Surrogate-model predictions

With surrogate HSE, we obtain for a defect pair of a nitrogen interstitial defect and a lutetium-for-hafnium substitution in monoclinic HfO2 (P21/c, no. 14) (remark: shallow levels aren't counted) a transition level above valence band (-1/-2) of 2.87 eV.